A fitted model's guesses for known or invented materials (not calculations).

Within ML-r2SCAN, BaAu₂F₈ (I422) is found to have a largest longitudinal d of 0.7 pC/N.
Within ML-r2SCAN+rVV10, LiAs₄O₆At (P6/mmm) is found to have a predicted least direct gap of 3.12 eV.